Surrogate-model predictions

According to estimated HSE, a carbon atom occupying a hafnium lattice site neighboring a rhenium atom occupying a zirconium lattice site (C_Hf–Re_Zr) in monoclinic ordered Hf0.5Zr0.5O2 (space group Pc, No. 7) (chemically ordered alloy) (remark: shallow levels aren't counted) has a charge-state transition level (4−/3−) under the CBM of 0.59 eV.
At the ML-predicted HSE level, Ag on Al's site next to Y on Al's site in wurtzite AlN (space group P63mc) (remark: shallow levels aren't counted) shows a charge-state transition level (1−/0) under the CBM of 4.36 eV.
According to ML-estimated HSE, an oxygen vacancy neighboring a fluorine interstitial defect (V_O–F_i) in low quartz (O2Si) (remark: shallow levels aren't counted) has a charge-state transition level (1−/1+) under the CBM of 3.17 eV.